- rhombohedral Li12Mg6Al in R-3, #148: ML-r²SCAN+rVV10 G-modulus 12.8 GPa
- rhombohedral K6TeO6 in R-3, #148: ML-r2SCAN static dielectric constant ε0 7.9
- monolayer zirconium nitride chloride in contact with niobium carbide (100): ML-r²SCAN+rVV10 unrelaxed work of separation W_sep 0.64 J/m²
- orthorhombic Tb2ZrSe5 in Pnma, #62, selenium monovacancy, in the growth that favours it most: ML-r²SCAN with HSE06 band edges (remark: further charges may be stable) formation energy ΔEf with the Fermi level at the center of the bandgap 0.60 eV
- germanium(111) contacted by trinickel aluminide: ML-r2SCAN interface energy E_int 0.67 J/m²
- NH4LiSO4 in Pna21, Li migration by the vacancy mechanism, charge: 2, path: the easiest: ML-HSE06 on a learned potential's paths activation energy for migration 0.65 eV
- triclinic MgZnGeP4 in P-1, #2: ML-r2SCAN formation energy -0.30 eV per atom
- tetragonal NiP2O4 in P42/mbc, #135: ML-r²SCAN+U and HSE06 static dielectric constant ε0 6.31
- Ga2AsP(001) contacted by MoNi4: ML-r2SCAN interface energy E_int 0.55 J/m²
- BiF2 in Fm-3m, (111) surface: an ML model of the study of adsorption in HSE06+D4 (starting from r²SCAN+rVV10's structures) O* adsorption energy ΔE_ads (hybrid DFT, HSE06+D4) 1.68 eV
- Ir5Ru in P-3m1, (0001) surface: an ML model of the study of adsorption in HSE06+D4 (starting from r²SCAN's structures) energy of adsorption of OH from the D4-corrected HSE06 hybrid functional 0.36 eV
- In5Bi3Se9S in P1: ML-r²SCAN+rVV10 electron effective mass 0.43 mₑ
- cobalt aluminide (110) on a silicon carbide (110) (zinc blende type) substrate: ML-r²SCAN+rVV10 with HSE06 band edges n-type Schottky barrier 0.57 eV
- orthorhombic Ca3GeS4 in Pmmm, #47, (102) slab: ML-r²SCAN+rVV10 IP 4.41 eV
- tetragonal yttrium vanadate in I41/a, #88, (101) slab: ML-r2SCAN E_surf 1.17 J/m²
- amorphous silicon aluminum oxynitride (Al/(Si+Al) = 0.32, N/(N+O) = 0.38): ML-r²SCAN+rVV10 (remark: a learned potential made the glass) formation energy per atom -2.23 eV per atom